Machine-learning estimates, not calculations

| crystal | functional | remark | ideal work of separation [J/m2] |
|---|---|---|---|
| I4/mmm NbGa3(001) on I4/mmm MoSi2(001) | surrogate r²SCAN+rVV10 | - | 3.13 |
| orthorhombic K$_2$Se$_3$(110) on hexagonal BN(0001) | surrogate r²SCAN+rVV10 | - | 0.22 |
| orthorhombic ZrTe$_5$(010) on body-centered cubic W(111) | surrogate r²SCAN+rVV10 | - | 1.91 |
| B2 TbZn(111) on rhombohedral MoS$_2$(0001) | surrogate r²SCAN+rVV10 | this method failed a lab check: work of separation | 2.13 |
| cubic TaN(100) on A15 Cr$_3$Si(110) | surrogate r²SCAN+rVV10 | - | 4.37 |
| Pnma ZrGe(001) on Cmcm TiSi2(021) | surrogate r²SCAN+rVV10 | - | 2.26 |
| Pt$_3$Sn(111)/NaCl(110) (rock salt type) | surrogate r²SCAN+rVV10 | this method failed a lab check: a work of adhesion's change between two substrates | 0.5 |
| hexagonal WC(10$\bar{1}$0) on face-centered cubic Al(111) | surrogate r²SCAN+rVV10 | - | 3.62 |
| cubic YB$_{12}$(111) on B2 PrHg(111) | surrogate r²SCAN+rVV10 | - | 3.41 |
| hexagonal CaP(10$\bar{1}$0) on orthorhombic BaB$_2$Se$_6$(001) | surrogate r²SCAN+rVV10 | - | 0.75 |
| pyrochlore Bi$_2$Ir$_2$O$_7$(110) on monoclinic HfSe$_3$(10$\bar{1}$) | surrogate r²SCAN+rVV10 | this method failed a lab check: work of separation | 1.16 |
| tetragonal Ir$_3$Si(001) on cubic MgS(100) | surrogate r²SCAN+rVV10 | this method failed a lab check: work of separation | 1.6 |
| trigonal CaMg$_2$N$_2$(10$\bar{1}$1) on tetragonal RbN$_3$(112) | surrogate r²SCAN+rVV10 | - | 0.52 |
| Fm-3m ScAs(100) on C2/m TiO(20-1) | surrogate r²SCAN+rVV10 | - | 1.51 |
| hexagonal Hf$_2$S(10$\bar{1}$0) on α-CaF$_2$(111) | surrogate r²SCAN+rVV10 | this method failed a lab check: work of separation | 0.75 |
| P4/nmm ZrS(001) on Pnma Pt2Ge3(201) | surrogate r²SCAN+rVV10 | - | 0.89 |
| orthorhombic Ru$_2$Si(100) on B1 HoS(100) | surrogate r²SCAN+rVV10 | - | 2.83 |
| hexagonal Ru(0001) on trigonal Ta$_2$C(01$\bar{1}$1) | surrogate r²SCAN+rVV10 | - | 4.91 |
| FeSi-type PdGa(111) on cubic Mo$_3$Ge(100) | surrogate r²SCAN+rVV10 | - | 3.74 |
| rock-salt NbN(100) on tetragonal Bi$_2$O$_2$Se(103) | surrogate r²SCAN+rVV10 | this method failed a lab check: work of separation | 1.52 |
| β-BeO$_2$H$_2$(011) on orthorhombic Ca$_2$Ge(001) | surrogate r²SCAN+rVV10 | - | 0.73 |
| Ca(001)/SiC(110) (zinc blende structure) | surrogate r²SCAN+rVV10 | this method failed its lab check | 2.18 |
| tetragonal Zr$_5$Te$_4$(100) on orthorhombic ZrGeTe$_4$(010) | surrogate r²SCAN+rVV10 | this method failed a lab check: work of separation | 0.97 |
| C2/m Nb6C5(11-1) on P42/mnm TiO2(100) | surrogate r²SCAN+rVV10 | this method failed a lab check: work of separation | 1.96 |
| cubic NiAl(111) on monoclinic MgMoO$_4$(010) | surrogate r²SCAN+rVV10 | this method failed a lab check: work of separation | 0.7 |
| Sn(100)/B-terminated Mo$_2$B(001) (CuAl2 type) | surrogate r²SCAN+rVV10 | this method has passed no lab check, and failed one on pairs that react | 1.87 |
| Imma BaAg2(011) on P63/mmc Zr(10-11) | surrogate r²SCAN+rVV10 | - | 1.9 |
| cubic Si(100) on orthorhombic Zn$_2$SnO$_4$(001) [spinel (100)] | surrogate r²SCAN+rVV10 | - | 2.17 |
| Fd-3m Ge(111) on P4mm BaTiO3(100) | surrogate r²SCAN+rVV10 | - | 0.93 |
| cubic ScB$_{12}$(100) on monoclinic Zn$_3$Mo$_2$O$_9$(001) | surrogate r²SCAN+rVV10 | this method failed a lab check: work of separation | 1.84 |
| tetragonal Zr$_9$S$_2$(101) on tetragonal BaTiO$_3$(210) | surrogate r²SCAN+rVV10 | this method failed a lab check: work of separation | 2.53 |
| monoclinic Pt$_3$Si(110) on tetragonal MnPd(001) | surrogate r²SCAN+rVV10 | - | 3.95 |